Machine-learning estimates for possibly hypothetical materials

When Ca2AuIr6 [#164] is calculated with ML-r²SCAN, the interband ε2 (1 eV) is 51.4. We ran ML-r2SCAN shifted to the HSE06 gap on PbWO3 [#13] and found that its refractive index at 589 nm is 2.64. We ran ML-r²SCAN on ScZn11Ni [C2/m] and found that its absorption of a small sphere in water (400 to 700 nm) is 11.0 μm²/μm³. We ran ML-r²SCAN on PbHg [#221] and found that its lowest plasmon is 9.2 eV. We ran ML-r²SCAN on TiV4Ta [F222] and found that its interband ε2 (3 eV) is 20.0. When Li3BiSn2O8 [#96] is calculated with ML-r²SCAN, the distance to the next valence band is 0.001 eV. We ran ML-r2SCAN+rVV10 shifted to the HSE06 gap on LaMgAlTe4 [#82] and found that its efficiency of an ideal solar cell 0.5 μm thick by direct absorption is 16.0 %. When Ca3RhPd3Ge2 [#189] is calculated with ML-r²SCAN, the formation energy with spin-orbit coupling is -0.70 eV/atom. We ran ML-r²SCAN on Ni2P3Te [#6] and found that its resistivity times mean free path is 17.5 ×10⁻¹⁶ Ω m². We ran ML-r2SCAN+rVV10 on Y3P2Sb [#164] and found that its resistivity times mean free path along worst axis is 95 ×10⁻¹⁶ Ω m². We ran ML-r²SCAN on Al2InFe9O2 [#12] and found that its resistivity times mean free path along worst axis is 28.8 ×10⁻¹⁶ Ω m². We ran ML-r2SCAN+U shifted to the HSE06 gap on CaMg3P4O12 [#6] and found that its onset of direct absorption at 10 per μm is 7.33 eV. We ran ML-r2SCAN+rVV10 shifted to the HSE06 gap on CaSiS3 [R-3] and found that its refractive index at 589 nm (across c) is 2.45. When LiTiVO4 [Cmcm] is calculated with ML-r2SCAN0, of the electrons alone, at long wavelengths, the birefringence is 0.227. When C6H8CaClO3P [C2/c] is calculated with ML-r2SCAN+rVV10, the volume is 10.8 Å³ per atom. We ran ML-r2SCAN+rVV10 shifted to the HSE06 gap on BaCa2N2 [#164] and found that its direct absorption at 589 nm is 0.1 per μm.